To the reader: each result here is what a machine-learned model estimates the named functional would give, not a calculation or measurement. Some random noise has been added.

For a system consisting of TiGa3 on Si (001) with the S_Si substitutional defect at the interface (remark: an idealized interface), the surrogate r2SCAN meta-GGA interface segregation energy (referenced to the dopant inside the semiconductor, negative if the best interface site attracts it) is -1.7 eV.
As for the Ni (001)/rock salt-type LiF (110) junction incorporating Cl at 5.2 atoms per nm² (remark: this method failed a lab check: a work of adhesion's change between two substrates), the relaxed work of adhesion with surrogate r2SCAN+rVV10 comes out at 0.2 J/m2.
Applied to Ir (111) bonded to wurtzite-type ZnO (10-10) with Cr at a coverage of 3/4 ML in between (remark: not checked against measurements), surrogate r2SCAN meta-GGA gives the relaxed interfacial work of separation as about 2.5 J/m2.
With surrogate HSE06 hybrid DFT, the binding energy E_b (neutral defects, energy released on pairing) for a F–C defect pair (F_O–C_i) in cuprite red copper oxide is 2.5 eV.
With exchange and correlation described by surrogate HSE06 hybrid DFT, the complex binding energy (neutral defects, energy cost of separating the pair) for P on O's site next to interstitial Cr in tetragonal SrTiO3 (I4/mcm) is about 3.4 eV.
In surrogate r2SCAN+rVV10, the interfacial work of separation associated with the CoAl (110)/TiSi2 (001) (C54 type) junction incorporating 1/4 ML of F (remark: this method has passed no lab check, and failed one on pairs that react) is 2.2 J/m2.
This section concerns substitutional Bi at the interface of SiGe (001) with an overlayer of Ti (remark: an idealized interface), whose solute segregation energy (energy with the dopant at its preferred interface site less that with it in the semiconductor) in surrogate r2SCAN meta-GGA is -0.8 eV.
The short answer is that the surrogate HSE06 hybrid DFT complex binding energy (neutral defects, energy released on pairing) for a complex of an Au interstitial and a Ta dopant on a Si site (Au_i–Ta_Si) in zinc-blende Si0.5Ge0.5 (atomically ordered alloy) is 3.21 eV.
